BaAgP(10-10) (P6_3/mmc)/Te3SeO8(001) (P-1) heterojunction | ML-r²SCAN+rVV10 with HSE06 band edges | VBO (BaAgP relative to Te3SeO8) 3.38 eV
ScTaO4(010) (P2/c)/PbTe(100) (Fm-3m) heterojunction | ML-r²SCAN+rVV10 with HSE06 band edges | VBO (ScTaO4 relative to PbTe) -3.40 eV
R-3 La4Ti3O12(10-14) on P-4m2 AlInP2(001) [zincblende (100)] | ML-r²SCAN+rVV10 with HSE06 band edges | VBO (La4Ti3O12 relative to AlInP2) -2.53 eV
I4/mmm Ca2ZnN2(001) on C2/m Gd3BiO3(20-1) | ML-r²SCAN+rVV10 with HSE06 band edges (remark: 4f levels left out) | VBO (Ca2ZnN2 relative to Gd3BiO3) -1.49 eV
R-3m CdCl2(0001) on C2/m AlNbO4(001) | ML-r²SCAN+rVV10 with HSE06 band edges | VBO (CdCl2 relative to AlNbO4) -0.44 eV
R-3m NiCl2(0001) on P63/mmc WSe2(0001) | ML-r²SCAN+rVV10 with HSE06 band edges | VBO (NiCl2 relative to WSe2) -2.96 eV
C(110) (Fd-3m)/CaZn2As2(0001) (P-3m1) heterojunction | ML-r²SCAN+rVV10 with HSE06 band edges | VBO (C relative to CaZn2As2) -0.93 eV
Y2Ti2O7(100) (Fd-3m)/Ba3Nb2O8(01-15) (R-3m) heterojunction | ML-r²SCAN+rVV10 with HSE06 band edges | VBO (Y2Ti2O7 relative to Ba3Nb2O8) 0.39 eV
BaSe(100) (Fm-3m)/BiTaO4(010) (Pnna) heterojunction | ML-r²SCAN+rVV10 with HSE06 band edges | VBO (BaSe relative to BiTaO4) 1.58 eV
KMnF3(100) (Pm-3m)/NaNO3(10-14) (R-3c) heterojunction, fit 2 | ML-r²SCAN+rVV10 with HSE06 band edges | VBO (KMnF3 relative to NaNO3) 1.78 eV
BP(110) (F-43m)/Li2PdO2(001) (Immm) heterojunction | ML-r²SCAN+rVV10 with HSE06 band edges | VBO (BP relative to Li2PdO2) 0.25 eV
Rb2PtCl6(111) (Fm-3m)/InPO4(010) (Cmcm) heterojunction | ML-r²SCAN+rVV10 with HSE06 band edges | VBO (Rb2PtCl6 relative to InPO4) 1.71 eV
Pnma Sb2S3(101) on P-4m2 AlGaAs2(100) [zincblende (110)] | ML-r²SCAN+rVV10 with HSE06 band edges | VBO (Sb2S3 relative to AlGaAs2) -0.87 eV
TeO2(101) (P4_12_12)/La2O2S(0001) (P-3m1) heterojunction | ML-r²SCAN+rVV10 with HSE06 band edges | VBO (TeO2 relative to La2O2S) -0.80 eV
Fm-3m CaO(100) on P4/nmm WO3(001) | ML-r²SCAN+rVV10 with HSE06 band edges | VBO (CaO relative to WO3) 1.51 eV
P4/nmm SnO(001) on R-3m KErS2(0001), fit 2 | ML-r²SCAN+rVV10 with HSE06 band edges (remark: 4f levels left out) | VBO (SnO relative to KErS2) -0.20 eV
RbTmO2(0001) (R-3m)/BaTiO3(100) (P4mm) heterojunction | ML-r²SCAN+rVV10 with HSE06 band edges (remark: 4f levels left out) | VBO (RbTmO2 relative to BaTiO3) 2.49 eV
KBr(100) (Fm-3m)/ZrCoBi(110) (F-43m) heterojunction | ML-r²SCAN+rVV10 with HSE06 band edges | VBO (KBr relative to ZrCoBi) -4.19 eV
InSe(0001) (P6_3/mmc)/PbTiO3(100) (Pm-3m) heterojunction | ML-r²SCAN+rVV10 with HSE06 band edges | VBO (InSe relative to PbTiO3) 0.48 eV
NdAlO3(10-11) (R-3c)/Si(110) (Fd-3m) heterojunction, fit 2 | ML-r²SCAN+rVV10 with HSE06 band edges (remark: 4f levels left out) | VBO (NdAlO3 relative to Si) -3.86 eV
I4/mcm TlInTe2(110) on Fm-3m Ba2MgWO6(111) | ML-r²SCAN+rVV10 with HSE06 band edges | VBO (TlInTe2 relative to Ba2MgWO6) 2.09 eV
CdBr2(0001) (P6_3mc) [4H polytype]/Ge(111) (Fd-3m) heterojunction | ML-r²SCAN+rVV10 with HSE06 band edges | VBO (CdBr2 relative to Ge) -3.23 eV
AgLaOS(001) (P4/nmm)/Rb2HgO2(001) (I4/mmm) heterojunction, fit 2 | ML-r²SCAN+rVV10 with HSE06 band edges | VBO (AgLaOS relative to Rb2HgO2) 1.29 eV
Fm-3m Li2S(111) on Pnma LaInO3(100) | ML-r²SCAN+rVV10 with HSE06 band edges | VBO (Li2S relative to LaInO3) 1.21 eV
Pnnm RuP2(010) on Fm-3m BaF2(111) | ML-r²SCAN+rVV10 with HSE06 band edges | VBO (RuP2 relative to BaF2) 4.26 eV
CsAu(110) (Pm-3m)/BiO2(111) (C2/c) heterojunction | ML-r²SCAN+rVV10 with HSE06 band edges | VBO (CsAu relative to BiO2) 2.03 eV
CaF2(110) (Fm-3m)/BaSnO3(100) (Pm-3m) heterojunction | ML-r²SCAN+rVV10 with HSE06 band edges | VBO (CaF2 relative to BaSnO3) -2.74 eV
Ba2ZrS4(110) (I4/mmm)/Al2O3(01-12) (R-3c) heterojunction | ML-r²SCAN+rVV10 with HSE06 band edges | VBO (Ba2ZrS4 relative to Al2O3) 2.47 eV
F-43m BN(110) on Fd-3m Si(110) | ML-r²SCAN+rVV10 with HSE06 band edges | VBO (BN relative to Si) -2.47 eV
BaSnO3(110) (Pm-3m)/GaAs(110) (F-43m) heterojunction | ML-r²SCAN+rVV10 with HSE06 band edges | VBO (BaSnO3 relative to GaAs) -3.07 eV
LiO(0001) (P6_3/mmc)/MgMoN2(10-12) (P6_3/mmc) heterojunction | ML-r²SCAN+rVV10 with HSE06 band edges | VBO (LiO relative to MgMoN2) -1.64 eV
La4O4Se3(100) (Amm2)/PbS(110) (Fm-3m) heterojunction | ML-r²SCAN+rVV10 with HSE06 band edges | VBO (La4O4Se3 relative to PbS) -0.85 eV